Rough figures, taken from calculations and perturbed at random.

At the approximate r²SCAN level, the top of the highest hop in which the guest moves for diffusion of the O(N)-V(N) complex in rock salt ZrN is 1.92 eV.
Note that the approximate HSE06 top of the highest hop in which the guest moves for diffusion of the P(Si)-V(Si) complex in 4H-SiC (q = +1) (remark: The program warned of excitonic_instability at the lowest form or on the highest hop, so an electronic state may not be the lowest; At the highest saddle the closed shell isn't the lowest electronic state; If the spin changes on the way, to 2 unpaired electrons, the barrier in r2SCAN could be as low as 5.53 eV; If the spin changes on the way, to 2 unpaired electrons, the barrier in HSE06 could be as low as 6.24 eV) is 6.76 eV.
The table lists the approximate r²SCAN top of the highest hop in which the guest moves for diffusion of the Ag(Cu)-V(Cu) complex in fcc Cu as 0.5 eV.
For the top of the highest hop in which the guest moves of diffusion of the Sc(Hf)-V(Hf) complex in monoclinic HfO₂ (q = -5) (remark: The guest and the vacancy have formal charges of one sign, so they may repel, and be kept together only by the definition), approximate HSE06 yields about 2.28 eV.
The approximate HSE06 value of the top of the highest hop in which the guest moves for Hf migration by the vacancy mechanism in AlN (P63mc, wurtzite, on Al's site, paired with a vacancy of Al, charge -2) is 1.43 eV.
As for diffusion of the Zn(Ir)-V(Ir) complex in fcc Ir, the top of the highest hop in which the guest moves with approximate r²SCAN comes out at about 0.20 eV.
The approximate r²SCAN top of the highest hop in which the guest moves for diffusion of the Na(Zn)-V(Zn) complex in wurtzite ZnO (q = -3) (remark: The guest and the vacancy have formal charges of one sign, so they may repel, and be kept together only by the definition) is 0.15 eV.
The top of the highest hop in which the guest moves obtained with approximate HSE06 for diffusion of the N(O)-V(O) complex in α-quartz GeO₂ (q = -1) (remark: At the highest saddle the closed shell isn't the lowest electronic state) is about 3.46 eV.
For the top of the highest hop in which the guest moves for diffusion of the F(N)-V(N) complex in orthorhombic Si₂N₂O (q = +3) (remark: r2SCAN's barrier changed by -0.31 eV from the smaller supercell to the larger, so it may not be converged in the cell's size; The guest and the vacancy have formal charges of one sign, so they may repel, and be kept together only by the definition; At the highest saddle the closed shell isn't the lowest electronic state), the approximate r²SCAN value is 3.14 eV.
Method: approximate r²SCAN; property: top of the highest hop in which the guest moves; structure: diffusion of the Ti(Ga)-V(Ga) complex in β-Ga₂O₃ (q = -2); value: 2.22 eV.
The table lists the approximate r²SCAN top of the highest hop in which the guest moves for diffusion of the Ga(Nb)-V(Nb) complex in bcc Nb as about 1.10 eV.
The value we adopt for the approximate HSE06 top of the highest hop in which the guest moves of diffusion of the F(N)-V(N) complex in zinc blende BN (q = +3) (remark: The guest and the vacancy have formal charges of one sign, so they may repel, and be kept together only by the definition) is 4.4 eV.
Entry for N migration by the vacancy mechanism in GaP (F-43m, zinc-blende, on P's site, paired with a vacancy of P, charge -1): approximate HSE06 top of the highest hop in which the guest moves = 2.1 eV.
With approximate r²SCAN, the top of the highest hop in which the guest moves for diffusion of the Cr(Ta)-V(Ta) complex in bcc Ta is 1.2 eV.
Based on approximate HSE06, the top of the highest hop in which the guest moves for diffusion of the Ga(In)-V(In) complex in bixbyite In₂O₃ (q = -3) is estimated at 1.68 eV.
